Approximate values from a learned model for possibly hypothetical materials.

At the ML-DFT (r2SCAN) level, a (001)-oriented surface of GaSc2Te in C2/m, No. 12 shows a surface energy σ of 0.54 J/m^2.

According to ML-r2SCAN with HSE06 band edges, a Mg_{Cu} center in Al2Cu2SeS3 in C2, No. 5 (remark: further charges may be stable) has a transition level ε(+1/0) measured from the VBM of 2.69 eV.

At the ML-r2SCAN+rVV10 level, CuCrP2Se6 in bilayer form (remark: this method failed a lab check) shows a work of separation of 0.275 J/m^2.

At the ML-DFT (r2SCAN) level, MoTi3N5 in Cmc21, No. 36 shows a K_0 of 273 GPa.

At the ML-HSE06 + SOC level, In0.1875Al0.8125As0.3125Sb0.6875/Al0.75In0.25As, (001) orientation, at the in-plane lattice constant of InAs0.3125Sb0.6875 (remark: this method failed a lab check) shows a CBM of the second layer relative to the first layer of -0.45 eV.

According to ML-r2SCAN+rVV10 with HSE06 band edges, P42/mnm MgF2(100) on P63mc CdSe(10-10), fit 2 has a VBM of the film relative to the substrate of -5.14 eV.

According to ML-r2SCAN with hybrid band edges, a film of amorphous Hf0.6Lu0.4O1.54N0.17 on GaAs (remark: a learned potential made the glass; this method failed a lab check) has a CBM of the insulator relative to the semiconductor of 1.94 eV.

According to ML-DFT (r2SCAN), CuRu2LaP in Cmcm, No. 63 has a bare plasma frequency ω_pl of 3.16 eV.

According to ML-DFT (r2SCAN), PtZnCoMn2 in P4/mmm, No. 123 has a predicted energy gap of 0.00 eV.

According to ML-r2SCAN+rVV10, Cs3EuF6 in R3 has a ΔH_f of -3.38 eV per atom.

According to ML-DFT (r2SCAN), Lu4Si3S12 in R3c, No. 161 has an electron band mass of 2.03 mₑ.

At the ML-hybrid DFT (HSE06) level, N on O's site in Ga7AlO12 in P-1 (remark: further charges may be stable) shows a transition level ε(+1/0) measured from the VBM of 1.07 eV.

At the ML-r2SCAN+rVV10 with HSE06 band edges level, a C_{i} center in Cd2CaBeS4 in I-42m, No. 121 (in the growth that favours it most) (remark: further charges may be stable) shows a formation energy for E_F in the middle of the band gap of 4.41 eV.

According to ML-DFT (r2SCAN), a V_{Fe}^{0} center in Fe9P in P63/mmc, No. 194 (Fe-rich) has an energy of formation of 1.22 eV.

At the ML-r2SCAN+rVV10 level, AuBa5I5 in C2/m, No. 12 shows a K_0 of 17.8 GPa.

According to ML-DFT (r2SCAN), amorphous Te0.93Sc0.07O1.711N0.169 (remark: a learned potential made the glass) has a ΔE_f of -1.48 eV per atom.

According to ML-DFT (r2SCAN), amorphous Si0.63Sr0.37O1.165N0.31 (remark: a learned potential made the glass) has a predicted energy gap including band tails of 3.43 eV.

According to ML-r2SCAN and r2SCAN+rVV10, Ga2SrP2 in P2/m, No. 10 has a static dielectric constant of 15.5.

At the ML-DFT (r2SCAN) level, Sc2AlN3 in P61, No. 169 shows a ΔH_f of -1.80 eV per atom.

At the ML-r2SCAN+rVV10 level, Ru2V2O9 in Cm, No. 8 shows a predicted energy gap of 0.00 eV.

According to ML-r2SCAN+rVV10, Bi8PbSe in P2/m, No. 10 has a ΔH_f of -0.06 eV per atom.

At the ML-r2SCAN+rVV10 level, Sc2Ag3Sb3 in Im-3m shows a predicted energy gap of 0.00 eV.

According to ML-r2SCAN+rVV10, a CoSi2(110) contact to 1L arsenene has an ideal work of separation (unrelaxed) of 1.34 J/m^2.

According to ML-r2SCAN+rVV10, Sn2MgCa2Rb2 in Pnma, No. 62 (at 300 K) has a lattice contribution to thermal conductivity in the isotopically pure limit of 0.98 W m-1 K-1.